Example 2.3. Ga2Bi4Pb4S13 (Pbam) has an ML-estimated melting point of 976 kelvin.